These calculated values have been blurred a little, so none is exact

We ran approximate hybrid DFT (HSE06) on the nitrogen–vacancy complex (NO–VGa) in monoclinic Ga₂O₃ (remark: N_O–v_Ga can rearrange into a lower defect; v_Ga can rearrange into a lower defect) and found that its pairing energy (> 0 is attractive) for N_{O}⁰ + V_{Ga}³⁻ → (N_{O}–V_{Ga})³⁻ is -0.31 eV.
When Ga on Zr's site next to Hf on Zr's site in monoclinic ZrO2 (space group P21/c) is calculated with approximate hybrid DFT (HSE06) (remark: the host may rearrange around Ga_Zr–Hf_Zr(+1); the host may rearrange around Ga_Zr(+1)), the pairing energy (> 0 is attractive) for Ga_{Zr}⁺ + Hf_{Zr}⁰ → (Ga_{Zr}–Hf_{Zr})⁺ is -0.06 eV.
When S migration by the vacancy mechanism in SiO2 (space group P3221) (α-quartz, on O's site, paired with a vacancy of O, charge 0) is calculated with approximate DFT (r2SCAN) (remark: At the highest saddle the closed shell isn't the lowest electronic state), the migration barrier along [0 0 1] is 5.57 eV.
We ran approximate hybrid DFT (HSE06) on Ca on Ga's site next to interstitial F in wurtzite GaN (space group P63mc) (remark: Ca_Ga–F_i(0) can rearrange into a lower defect; Ca_Ga–F_i can rearrange into a lower defect) and found that its (0/-) level relative to the valence band maximum is 0.91 eV.
When W on In's site next to Zn on In's site in bixbyite In2O3 (space group Ia-3) is calculated with approximate hybrid DFT (HSE06), the pairing energy (> 0 is attractive) for EF at midgap is 1.5 eV.
When the fluorine–vacancy complex (FO–VO) in rutile (TiO₂) is calculated with approximate hybrid DFT (HSE06) (remark: sensitive to the host's soft mode; F_O–v_O(+3) may not be converged), the (3+/+) level relative to the valence band maximum is 3.61 eV.
When the beryllium–silicon complex (BeGa–SiAs) in As1 Ga1 is calculated with approximate hybrid DFT (HSE06), the pairing energy (> 0 is attractive) for Be_{Ga}⁻ + Si_{As}⁻ + h⁺ → (Be_{Ga}–Si_{As})⁻ is -0.76 eV.
We ran approximate DFT (r2SCAN) on silicon-vacancy-assisted migration of silicon-site arsenic in C54 TiSi₂ (space group Fddd) and found that its migration barrier along [3 1̄ 0] is 1.11 eV.